LiMnP$_3$O$_9$ in P2$_1$2$_1$2$_1$, #19 / ML-GW (G₀W₀@HSE06) / estimated band gap E$_g$ 7.90 eV
La$_2$CuPdSe in P-3m1, #164 / ML-HSE06 / estimated band gap E$_g$ 0.00 eV
LiTa$_8$O$_{10}$ in I4$_1$/amd, #141 / ML-HSE06 / estimated band gap E$_g$ 0.00 eV
Y$_3$LaSb$_4$ in Cmmm, #65 / ML-HSE06 / estimated band gap E$_g$ 0.00 eV